Estimates, from a fitted model

Table. ML-estimated thermal conductivity [W/(m K)].
K2MoNi2O6, 2.78
Rb0.1Na0.9TaCl6, 0.81
S3ScSeV, 2.04
GeTa4Te4, 1.55
BaSnAs2, 1.67
AgGa0.99Al0.01S2, 1.23
B3ErMg4O10, 3.46
SeSnSr3 (#221), 0.92